Approximate values from a learned model for possibly hypothetical materials:

compound & symmetry & functional & remark & result \\
\hline
TiTa3Nb6 & P21/m & ML-r2SCAN meta-GGA & - & v$_{F}$,rms 3.0 ×10⁵ m/s \\
In (001) on MoGe$_{2}$ (001) & - & ML-r2SCAN+rVV10 & - & shortest interatomic distance across the interface 2.8 Å \\
AlCrF$_{6}$ & R$\bar{3}$, #148 & ML-r2SCAN+U shifted to the HSE06 gap & - & n$_{⊥c}$ (λ = 589 nm) 1.5 \\
Mn$_{8}$Zn & I4/mmm, #139 & ML-r2SCAN meta-GGA & - & real part of the dielectric function at 633 nm 0 \\
Sn3Te2Se & Pnma & ML-DD-r2SCANH with spin-orbit coupling & - & bandgap difference (lowest direct − fundamental, DD-r2SCANH) 0.13 eV \\
Sc$_{5}$Al$_{2}$Fe$_{2}$Pt & P4/mmm, #123 & ML-r2SCAN meta-GGA & - & spectral position of the reflectivity minimum 495 nm \\
CoRh2In8 & Immm & ML-r2SCAN meta-GGA & - & reflectivity at 650 nm 56 % \\
RuAl (110)/FeB-type HfSi (210) interface & - & ML-r2SCAN+rVV10 & this method failed a lab check & W$_{adh}$ (upper limit 2 × metal surface energy) 3.8 J m-2 \\
Co$_{9}$Ni$_{6}$B$_{5}$ & C2/m, #12 & ML-r2SCAN meta-GGA & - & elastic stiffness C11 365 GPa \\
LaMg$_{2}$In$_{7}$Pd$_{6}$ & Amm2, #38 & ML-r2SCAN meta-GGA & - & reflectivity at 650 nm 65 % \\
CeSr8 & I4/mmm & ML-r2SCAN meta-GGA & - & transport spin polarization P$_{t}$ 0 % \\
In$_{4}$MgS$_{5}$ & I4/m, #87 & ML-r2SCAN meta-GGA & - & solar absorptivity of the opaque material 56 % \\